junction between In0.1875Al0.8125Sb and In0.9375Al0.0625P, pseudomorphic on InAs(001) / ML-HSE06 with spin–orbit coupling (remark: this method failed a lab check) / valence band offset Ev(In0.1875Al0.8125Sb) − Ev(In0.9375Al0.0625P): 0.64 eV
Ce3HfRe2Cl2O14 in R3c / ML-r2SCAN / electronic part of the relative permittivity at the r²SCAN level: 5.83
TaMo5 in Cmmm, (150) slab / ML-r2SCAN+rVV10 / surface energy σ: 3.59 J m⁻²
amorphous Ni54Si46 at 2.315 g/cm³ / ML-r2SCAN+rVV10 (remark: a learned potential made the glass) / Young's modulus (Y): 157 GPa
RuTeSe in P213, (100) slab / ML-r2SCAN+rVV10 / ionization potential (IP): 5.06 eV
InP3/InP(100) interface / ML-r2SCAN with HSE06 band edges (remark: this method failed a lab check) / Schottky barrier to the conduction band: 0.36 eV
Na6HfAg2Sn3O12 in P-1 / ML-r2SCAN / electronic part of the relative permittivity at the r²SCAN level: 3.74
amorphous Al70Ti23Ni7 oxide / ML-r2SCAN+rVV10 (remark: a learned potential made the glass) / Young's modulus (Y): 150 GPa
a-SiO2/(Tc,Al)Ox/a-HfO2 (Tc:Al = 75:25 in the interlayer) / ML-r2SCAN (remark: a learned potential made the glass; this method failed a lab check; the HfO2 is largely crystalline) / shift in threshold voltage: -0.100 V
Ba6PtTe in Pbcn / ML-HSE06 / estimated bandgap energy: 0.00 eV
Sr4Ni2In3 in P2/m / ML-r2SCAN / shear modulus: 17.2 GPa
Ti2In5 on 6H-SiC(0001) / ML-r2SCAN with HSE06 band edges (remark: this method failed a lab check) / Schottky barrier to the conduction band: 0.99 eV
Ag6Pb3ZnFe2S12 in I-4 / ML-r2SCAN / E_f: -0.32 eV atom⁻¹
Fm-3m YH2(111) on P-3m1 CaI2(0001) / ML-r2SCAN+rVV10 with HSE06 band edges (remark: this method failed a lab check) / Schottky barrier to the conduction band: 0.16 eV
TiCu2Al/N-terminated diamond(111) interface / ML-r2SCAN with HSE06 band edges (remark: this method failed a lab check) / Schottky barrier to the conduction band: 0.91 eV
Na2O(SeO3) in P213 / ML-r2SCAN / bulk modulus B0: 37.3 GPa